# Surrogate-model predictions

Ti3Pd12Al (P4/mmm) by ML-r²SCAN => estimated VBM–CBM gap 0.00 eV
Sr3Pt on amorphous HfSiO4 with 7 O/nm² between them by ML-r²SCAN (remark: a learned potential made the glass; this method failed a lab check) => gate electrode EWF 3.74 eV
Y4IrGe3 (Pmm2) by ML-HSE => estimated VBM–CBM gap 0.00 eV
ML WSSe (Se side down)/PdBi₂ by ML-r2SCAN+rVV10 with HSE06 band edges (remark: this method failed a lab check) => Schottky barrier Φ_n 0.66 eV
Fd-3m PrMg2(100) on P-4m2 Si3Ge(210) [diamond structure (310)] by ML-r2SCAN+rVV10 with HSE06 band edges (remark: this method failed a lab check; 4f levels left out) => Schottky barrier Φ_n 0.37 eV
NbRh₃(100) on AlInAs₂(001) [zincblende (100)] by ML-r2SCAN+rVV10 (remark: this method failed a lab check) => work of separation (WoS) 2.77 J/m²
Cu3Hg3Te8Cl3F2 (I213) by ML-r2SCAN+rVV10 => enthalpy of formation -0.51 eV atom⁻¹
HfB₂/Ga₂AsP(110) Schottky contact by ML-r²SCAN => areal energy density of the interface 1.70 J/m²
LaBiRuO5 (Imm2), O on La's site by ML-DD-RSH-CAM (remark: further charges may be stable) => (+/0) defect level above the top of the valence band 0.69 eV
Co₆In₂Mg₄Sr₉ (Pmmm), In–Co exchange defect, charge: 0 by ML-r²SCAN => E_f (close antisite pair) 0.53 eV
MgMn4O8 (P1), (110) surface, from the bulk band edges by ML-r2SCAN+U => VBM depth below vacuum 6.02 eV
PbMo₂ZrMg₄Sr₄O₁₈ (P1) by ML-r²SCAN => electron band mass 1.85 m₀
HfInPSe₆ (P2₁/m) by ML-HSE => optical dielectric constant 7.06
RuY₁₁F₃₆ (P1) by ML-r²SCAN => enthalpy of formation -3.92 eV atom⁻¹
U2NiAgBi2Sb (F-43m) by ML-PBEsol with spin–orbit coupling => room-temperature resistivity 114 μΩ-cm
WPaCs₂O₆ (Fm-3m) by ML-r²SCAN => estimated VBM–CBM gap 0.00 eV
F-43m GaP(110) on Pnnm FeAs2(010) by ML-r2SCAN+rVV10 (remark: this method failed a lab check) => work of separation (WoS) 1.05 J/m²
amorphous WCo (atomic ratio W:Co = 70:30) by ML-r²SCAN (remark: a learned potential made the glass) => density 16.56 g/cm³
AuRhBa₂(100) (P2₁/m) by ML-r²SCAN => vacuum work function 2.15 eV
crystalline MoWC₂ on amorphous Al₂O₃ by ML-r²SCAN (remark: a learned potential made the glass; this method failed a lab check) => gate electrode EWF 4.19 eV
Ba2GeAl4S10 (P42/mbc), Ba vacancy, in the growth that favours it most by ML-r2SCAN+rVV10 with HSE06 band edges (remark: further charges may be stable) => formation energy ΔE_f with the Fermi level at the center of the bandgap 0.95 eV
GeO(130) (Pmn2₁), from the bulk band edges by ML-HSE => VBM depth below vacuum 5.29 eV
InSbS₄(012) (I222) by ML-r2SCAN+rVV10 => E_surf 0.28 J/m²
HfNaBaOF₅ (Pna2₁) by ML-r²SCAN => estimated VBM–CBM gap 6.27 eV
film of YIr₂(111) on RuTe₂(111) by ML-r2SCAN+rVV10 with HSE06 band edges (remark: this method failed a lab check) => Schottky barrier Φ_n -0.32 eV
Ta₂Zr (I-4) by ML-r²SCAN => compression modulus 152 GPa
Zn₆Sr₅Ba(111) (Cmmm) by ML-r²SCAN => vacuum work function 2.62 eV
Ru₂B₃/β-Ga₂O₃(-201) Schottky contact by ML-r2SCAN with HSE06 band edges (remark: this method failed a lab check) => Schottky barrier Φ_n 0.08 eV
Ir₂NiO₆ (P321) by ML-r2SCAN+rVV10 => modulus of elasticity in shear 118 GPa
NbMg₃O₆ (Cm) by ML-HSE => estimated VBM–CBM gap 2.58 eV
MgGeN₂(210) (P-4m2) by ML-r2SCAN+rVV10 => E_surf 2.35 J/m²
CdGa₂O₇B₂ (R32) by ML-HSE => estimated VBM–CBM gap 4.88 eV